Learned estimates of DFT results:

Ho2CrCu3 (R-3m) / ML-r2SCAN meta-GGA / bulk modulus B0 91 GPa
non-crystalline (Bi2O3)0.714(MgO)0.214(La2O3)0.071 / ML-r2SCAN+rVV10 (remark: a learned potential made the glass) / mass density 7.8 g cm⁻³
Cmc21 Al4CO4(110) on I4/mmm Ba4Sb2O(101) / ML-r2SCAN+rVV10 with HSE06 band edges / valence-band offset (Al4CO4 minus Ba4Sb2O) -3.0 eV
Fe2Mn3O8 (P-1), (-311) surface / ML-r2SCAN+rVV10 / E_surf 1.1 J/m2